# Approximate values from a learned model for real and hypothetical materials (not calculations)

Calculations on AgCrMg₄PdRh₇ (R3̄m, No. 166) with ML-r²SCAN yield a Drude plasma energy ħΩ_p of 3.88 eV. Calculations on N₂ThW (Pnma, No. 62) with ML-r2SCAN+rVV10 yield a K0 of 263 GPa. With ML-GGA-PBEsol, we obtain for CLa₃Te (P2₁/m, No. 11) an intrinsic resistivity at 300 K of 177 μΩ·cm. With ML-r2SCAN+rVV10 with HSE06 band edges, we obtain for Ru(0001) on Mg-ended KMgF3(001) (cubic perovskite structure) an Ec − EF at the interface of 4.68 eV. Calculations on Na3MnO3 (P21/c) (at 300 K) with ML-r2SCAN+U yield a lattice contribution to thermal conductivity in the isotopically pure limit of 2.76 W m⁻¹ K⁻¹. Calculations on the AlHf₂Tc(111) surface (Fm3̄m, No. 225) with ML-r²SCAN yield a work function of 4.08 eV. Calculations on a Sn atom occupying an As lattice site (SnAs) in As₂Hf₂IrRh (Pm, No. 6) (growth conditions most conducive to defect formation) with ML-r2SCAN with HSE06 band edges (remark: further charges may be stable) yield an energy of defect formation with the Fermi level at the gap centre of 0.08 eV. With ML-r²SCAN, we obtain for Mn₃In on Al₂O₃, with 7 O/nm² at the interface (remark: a learned potential made the glass; this method failed a lab check) a Φm,eff of 5.11 eV. With ML-r2SCAN with HSE06 band edges, we obtain for RuO2 on 6H-SiC(000-1) (remark: this method failed a lab check) an Ec − EF at the interface of 1.77 eV. With ML-r2SCAN+rVV10, we obtain for the TbPO₄(100)/Ag₂ZnSnS₄(110) interface (remark: this method failed a lab check) a work of interfacial separation of 0.67 J m-2. Calculations on the NiSi₂(110)/Mo(100) interface with ML-r2SCAN+rVV10 (remark: this method failed a lab check) yield a work of interfacial separation of 4.18 J m-2. Calculations on ordered Ba₀.₅Ca₀.₅PdZn (P3̄m1, No. 164) with ML-r²SCAN yield a shear modulus μ of 17.7 GPa.